Sr₃LaCoO₆ (C2/c), T/K = 300 by ML-r2SCAN+U -> kL (no isotope scattering) 3.8 W/(m K)
AgMg2AlS4 (I-42m), (001) surface, from the bulk band edges by ML-HSE06 -> VBM depth below vacuum 7.90 eV
YZr₂TiNi₂ (Pmm2) by ML-r2SCAN -> modulus of elasticity in shear 33.5 GPa
amorphous P2O5 on Ga2AsSb by ML-r2SCAN with hybrid band edges (remark: a learned potential made the glass; this method failed a lab check) -> conduction band lineup (insulator measured from the semiconductor) 4.14 eV
RhPdSn (Fdd2) by ML-r2SCAN -> estimated electronic band gap 0.00 eV
ScPSe₃O (P-1), V(Sc), growth conditions most conducive to defect formation by ML-r2SCAN+rVV10 with HSE06 band edges (remark: further charges may be stable) -> formation energy (EF = Eg/2) 2.10 eV
CoAl (111)/BiCuS₂ (100) interface by ML-r2SCAN+rVV10 (remark: this method failed a lab check) -> ideal work of separation (W_sep) 2.59 J/m^2
HgIn (P4/mmm), (001) surface by ML-r2SCAN+rVV10 -> vacuum work function 4.19 eV